Estimated by a model fitted to DFT

estimated r2SCAN run on ZrO2 (space group P42/nmc), Cr interstitial, q = +1, tetragonal finished: migration barrier = 2.04 eV
ML-predicted HSE06 run on 4H-SiC, N_i defect next to Se on the C sublattice finished: binding energy evaluated at the valence band's top = -1.64 eV
estimated HSE06 run on sinoite (Si2N2O), Ag on Si's site next to Cl on N's site (remark: shallow levels aren't counted) finished: (0/-1) level measured from the valence band maximum = 3.08 eV
ML-estimated HSE06 run on monoclinic HfO2, nearest-neighbour configuration of the V_O defect and interstitial Hf finished: pair binding energy (v_O(+1) + Hf_i(+3) → v_O–Hf_i(+4)) = 0.55 eV
estimated HSE06 run on In0.5Ga0.5As, with In and Ga in alternate (001) planes (the real alloy is mostly random), interstitial Mn beside Sr substituting for Ga finished: defect-pair binding energy for Sr_Ga(-1) + Mn_i(+2) → Sr_Ga–Mn_i(+1) = 0.78 eV
ML-HSE06 run on α-quartz SiO2, complex of F substituting for O and Nb on the Si site (remark: shallow levels aren't counted) finished: depth of the -1/-2 level below the CBM = 0.74 eV
ML-HSE06 run on corundum (Al2O3), F_O substitutional defect as a nearest neighbour of Ca occupying one Al site finished: binding energy (positive if they attract) (Fermi level at the conduction band's bottom) = 0.55 eV
ML-predicted HSE06 run on zinc-blende SiGe (space group F-43m), N substituting for Si adjacent to the Al_Si substitutional defect, an ordered alloy (remark: shallow levels aren't counted) finished: 0/-1 thermodynamic level below the CBM = 0.41 eV
ML-predicted r2SCAN run on germanium, Hf on interstitial sites carrying total charge +2 finished: energy barrier for diffusion (excluding formation) = 1.46 eV
ML-predicted HSE06 run on zinc-blende GaP, Al on the Ga site paired with Ta at a Ga site finished: binding energy of the complex formed via Al_Ga(0) + Ta_Ga(0) → Al_Ga–Ta_Ga(0) = 0.07 eV
surrogate HSE06 run on 2H-WSe2 (space group P63/mmc), B_W-F_Se pair finished: fixed-charge binding energy (q = 0) = 1.02 eV
estimated HSE06 run on zircon, ZrSiO4, C_O-P_Si complex (remark: shallow levels aren't counted) finished: +1/0 level, VBM-referenced = 2.97 eV
ML-predicted HSE06 run on rutile GeO2 (space group P42/mnm), V_Ge defect and the Ni interstitial side by side (remark: shallow levels aren't counted) finished: ε(-1/-2) above the valence band maximum = 1.73 eV
surrogate HSE06 run on cuprite Cu2O, single Na interstitial immediately neighbouring F on the O sublattice finished: binding energy (positive if they attract) (between neutral defects) = 1.8 eV
ML-predicted HSE06 run on HfZrO4 (space group Pc), nearest-neighbor pair of Se in place of one O atom and substitutional Re on the Hf sublattice, an ordered alloy (remark: shallow levels aren't counted) finished: -1/-2 charge-state transition energy above the VBM = 4.77 eV
ML-estimated HSE06 run on rutile TiO2, Mg_Ti-Cu_i complex (remark: shallow levels aren't counted) finished: transition level above valence band (+2/+1) = 0.33 eV
ML-predicted r2SCAN run on CdTe, I substituting Te and migrating via a Te vacancy in charge state +1, zinc-blende finished: rate-limiting migration barrier = 1.65 eV
ML-estimated HSE06 run on bulk hexagonal BN, C on the N sublattice and a single Ca atom replacing B on neighbouring sites finished: pair binding energy (C_N(+1) + Ca_B(+1) + h⁺ → C_N–Ca_B(+3)) = 2.27 eV
surrogate HSE06 run on wurtzite ZnO, Sn_Zn-Zr_Zn pair finished: fixed-charge binding energy (q = +2) = 0 eV
ML-HSE06 run on hafnon (HfSiO4), S_O-W_Hf complex finished: binding energy (positive if they attract) (S_O(0) + W_Hf(+2) → S_O–W_Hf(+2)) = 0.73 eV
estimated HSE06 run on fluorite CaF2, nearest-neighbour configuration of one W atom in place of a host Ca atom and an extra K atom between lattice sites finished: binding energy (positive if they attract) (Fermi level at mid-gap) = -0.6 eV
surrogate HSE06 run on monoclinic Ga2O3, Ca on Ga's site next to Lu on Ga's site finished: binding energy (positive if they attract) (Ca_Ga(0) + Lu_Ga(0) → Ca_Ga–Lu_Ga(0)) = 0.09 eV
surrogate HSE06 run on Y3Al5O12 (space group Ia-3d), migration of interstitial Sb, garnet, charge +5 finished: migration barrier = 2.01 eV
ML-estimated HSE06 hybrid DFT run on silicon (Si), pair made of an interstitial vanadium atom and a Te substitutional finished: binding energy (positive if they attract) (Te_Si(+1) + vanadium_i(0) → Te_Si–vanadium_i(+1)) = 1.02 eV